{"compound": "hexagonal Zr3Al3C5(0001) on an orthorhombic MoO3(100) substrate", "method": "ML-r2SCAN+rVV10 with HSE06 band edges", "remark": "this method failed a lab check", "Schottky barrier to the conduction band [eV]": 0.27}
{"compound": "ZnS0.5Te0.5/Al0.9375Ga0.0625As on GaAs(001)", "method": "ML-HSE06+SOC", "remark": "this method failed a lab check", "electron barrier from ZnS0.5Te0.5 into Al0.9375Ga0.0625As [eV]": -0.20}
{"compound": "calcium oxide (CaO)", "space_group": "Pnnm", "system": "neutral vacancy on the Ca sublattice (V_{Ca}), Ca-rich regime", "method": "ML-DFT (r2SCAN)", "E_f [eV]": 8.35}
{"compound": "glassy Sn0.56Ga0.24Ge0.2O1.88", "method": "ML-r2SCAN+rVV10", "remark": "a learned potential made the glass", "energy of formation ΔEf [eV per atom]": -1.77}
{"compound": "glassy silicon aluminum oxynitride (Al/(Si+Al) = 0.1, N/(N+O) = 0.35)", "method": "ML-r2SCAN+rVV10", "remark": "a learned potential made the glass", "energy of formation ΔEf [eV per atom]": -2.21}
{"compound": "Ta3Al9VCu2N15", "space_group": "P-1", "method": "ML-DFT (r2SCAN)", "r2SCAN electronic dielectric constant": 8.6}
{"compound": "glassy Sn0.63As0.12Se0.25", "method": "ML-r2SCAN with HSE06's shift", "remark": "a learned potential made the glass; this method failed a lab check", "estimated Eg (Tauc) [eV]": 0.27}
{"compound": "Ba8U3Sb5O24", "space_group": "Pm-3m", "method": "ML-DFT (r2SCAN)", "bulk elastic modulus [GPa]": 109}
{"compound": "CaScAsF2", "space_group": "P3m1", "method": "ML-DFT (r2SCAN)", "estimated VBM–CBM gap [eV]": 1.50}
{"compound": "MgCdSi2P4", "space_group": "I-4", "method": "ML-DFT (r2SCAN)", "average lattice thermal conductivity κL at 300 K without isotope scattering (Boltzmann transport equation, r2SCAN) [W/(m K)]": 14.1}
{"compound": "Cu2GaBTe4", "space_group": "I-42m", "system": "(110) facet", "method": "ML-r2SCAN+rVV10", "surface energy per unit area [J m-2]": 0.52}
{"compound": "cubic HfRu(111) on a cubic PrN(100) substrate", "method": "ML-r2SCAN+rVV10 with HSE06 band edges", "remark": "this method failed a lab check; 4f levels left out", "Schottky barrier to the conduction band [eV]": -0.44}
{"compound": "CaPd", "space_group": "Pnma", "system": "(410) surface", "method": "ML-DFT (r2SCAN)", "WF [eV]": 3.08}
{"compound": "Ta(110) on Hf-ended SrHfO3(010) (orthorhombic perovskite structure)", "method": "ML-r2SCAN+rVV10", "remark": "this method failed a lab check", "interfacial cleavage energy [J m-2]": 1.93}
{"compound": "Pd4Ag7Au", "space_group": "P1", "method": "ML-r2SCAN+rVV10", "formation enthalpy [eV per atom]": -0.07}
{"compound": "Be2SiSe4", "space_group": "I-42m", "system": "neutral vacancy on the Se sublattice (V_{Se}), Se-rich regime", "method": "ML-DFT (r2SCAN)", "E_f [eV]": 2.97}